Surrogate-model predictions

crystal & system & functional & binding energy (positive if they attract) (Fermi level at mid-gap) [eV] \\
\hline
Si-I & Co-Be pair (Coᵢ–Beᵢ) & estimated HSE06 & 0.59 \\